Estimates, from a fitted model

For the model, Rb2HgSiSe4 gets an ML-estimated bandgap of 2.07 eV. For the model, selenium hexafluoride (SeF6) gets an ML-estimated rigidity modulus of 4.2 GPa.